| Crystal | Space group | Theory | Hole mass [m₀] |
|---|---|---|---|
| La2 Te3 | No. 12 | ML-HSE06 + spin-orbit coupling | 0.68 |
| Ge3 Hf1 O4 S8 Ti2 | No. 36 | ML-r2SCAN+rVV10 | 1.13 |
| Cr1 O4 Se1 | No. 31 | ML-r2SCAN+U | 4.2 |
| H3 Li1 Mg1 | No. 2 | ML-r2SCAN | 1.25 |
| F8 Mg1 Pd2 | No. 12 | ML-r2SCAN | 4.6 |
| As1 O3 Y3 | No. 8 | ML-r2SCAN+rVV10 | 0.50 |
| C3H9ClN2O2 | P21 | ML-r2SCAN+rVV10 | 8.6 |
| Au1 Ca2 O5 Sc1 | No. 124 | ML-r2SCAN+U | 1.65 |
| Cs3 Hf1 La3 S8 | No. 2 | ML-r2SCAN+rVV10 | 2.04 |
| Am2 Ba3 Be9 O16 | No. 225 | ML-r2SCAN | 12.2 |
| Mo1 Na3 O9 Ta2 | No. 2 | ML-r2SCAN+U | 3.06 |
| K2 Mo1 O10 U2 | No. 14 | ML-r2SCAN | 5.5 |
| Cs2La2Si3O10 | Fdd2 | ML-r2SCAN | 12.1 |
| Ba1 Hf1 N2 O8 | No. 146 | ML-r2SCAN | 8.8 |
| Ac2 As4 Cs3 Li1 Rb2 | No. 143 | ML-r2SCAN+rVV10 | 1.34 |
| Co3 Gd2 S12 Sb4 | No. 2 | ML-r2SCAN | 2.68 |